Surrogate-model predictions

crystal  theory  remark  ideal work of separation (W_sep) [J/m²]
Fm-3m Fe3Si(110) on Pm-3m TbMg(110)  ML-predicted r2SCAN+rVV10  -  2.75
InGaP₂(100) [zincblende (110)]/rhombohedral InSe(0001)  ML-predicted r2SCAN+rVV10  -  0.21
Zr₂Ni(101)/CdO(100)  ML-predicted r2SCAN+rVV10  this method failed a lab check: work of separation  3.26
Au(111)/BaMoO₃(111)  ML-predicted r2SCAN+rVV10  -  2.71
YNiSb(110)/AgGaTe₂(101)  ML-predicted r2SCAN+rVV10  -  1.34
KO(010)/Ca₃PN(100)  ML-predicted r2SCAN+rVV10  -  0.83
TmMg(110)/ZrRh₃(111)  ML-predicted r2SCAN+rVV10  -  3.63
KMgF₃(100)/Bi₂SiO₅(100)  ML-predicted r2SCAN+rVV10  -  1.04